Output of a DFT surrogate

Crystal	Functional	Free energy of segregation to grain boundaries [eV]
yttrium in copper at 750 K	ML-r²SCAN	-1.42
strontium in titanium at 400 K	ML-r²SCAN	-0.53
oxygen in nickel at 800 K	ML-r²SCAN	-1.28
strontium in platinum at 550 K	ML-r²SCAN	-1.52
Sb in an hcp Co matrix (T = 450 K)	ML-r²SCAN	-0.61
iodine in silver at 600 K	ML-r²SCAN	-0.63
zinc in aluminum at 700 K	ML-r²SCAN	-0.16
palladium in aluminum at 750 K	ML-r²SCAN	-0.37
lithium in palladium at 650 K	ML-r²SCAN	-0.01
gold in copper at 800 K	ML-r²SCAN	-0.32
sulfur in iridium at 700 K	ML-r²SCAN	-1.84
cobalt in platinum at 550 K	ML-r²SCAN	0.04
tungsten in aluminum at 700 K	ML-r²SCAN	-0.35
beryllium in palladium at 550 K	ML-r²SCAN	-0.54
hafnium in platinum at 750 K	ML-r²SCAN	-0.03
B in Ru at 700 K	ML-r²SCAN	-1.63
lithium in tantalum at 400 K	ML-r²SCAN	-0.86
Ti in an hcp Co matrix (T = 500 K)	ML-r²SCAN	-0.32
zirconium in iridium at 600 K	ML-r²SCAN	-0.77
manganese in silver at 550 K	ML-r²SCAN	-0.01
iridium in platinum at 500 K	ML-r²SCAN	0.04
Nb in W at 450 K	ML-r²SCAN	-0.37
bromine in platinum at 800 K	ML-r²SCAN	-0.94
Li in an hcp Co matrix (T = 600 K)	ML-r²SCAN	-0.20
gold in titanium at 600 K	ML-r²SCAN	-0.34
antimony in cobalt at 450 K	ML-r²SCAN	-0.69
rhenium in palladium at 650 K	ML-r²SCAN	-0.17
Sn in Ta at 850 K	ML-r²SCAN	-0.43
magnesium in titanium at 450 K	ML-r²SCAN	-0.17
Sr in Pt at 900 K	ML-r²SCAN	-1.44
bismuth in silver at 700 K	ML-r²SCAN	-0.32
K in an hcp Co matrix (T = 550 K)	ML-r²SCAN	-1.75